Surrogate-model predictions

formula; method; remark; result
MgB2(0001)/NbAs(101) interface; ML-predicted r²SCAN+rVV10; -; work of separation (WoS) 3.6 J m-2
Ir2Si(001)/fcc Co(111) interface; ML-predicted r²SCAN+rVV10; -; work of separation (WoS) 3.8 J m-2
Pr2O2S(01-11)/In4Se3(100) interface; ML-predicted r²SCAN+rVV10; -; work of separation (WoS) 0.7 J m-2
V(110)/Pd4Se(001) interface; ML-predicted r²SCAN+rVV10; -; work of separation (WoS) 4.8 J m-2
ZrN(100)/TaSi2(10-10) interface; ML-predicted r²SCAN+rVV10; -; work of separation (WoS) 2.7 J m-2
TaN(10-10) [P-6m2]/K(100) interface; ML-predicted r²SCAN+rVV10; -; work of separation (WoS) 1.1 J m-2
Ti(0001)/NiGe(101) interface; ML-predicted r²SCAN+rVV10; -; work of separation (WoS) 4.2 J m-2
CoAl(110) on MoN(10−10) (δ-MoN structure); ML-predicted r²SCAN+rVV10; this method has passed no lab check, and failed one on pairs that react; interfacial cleavage energy 3 J m-2
CoGe2(110)/PrMg(110) interface; ML-predicted r²SCAN+rVV10; -; work of separation (WoS) 2.9 J m-2
R-3m PtCoO2(0001) on P21/m HfSe3(10-1); ML-predicted r²SCAN+rVV10; this method failed a lab check: work of separation; work of separation (WoS) 3 J m-2
Ir(100)/YAg(100) interface; ML-predicted r²SCAN+rVV10; -; work of separation (WoS) 5.1 J m-2
ZrTe5(010)/Ti2AlN(0001) interface; ML-predicted r²SCAN+rVV10; -; work of separation (WoS) 2.2 J m-2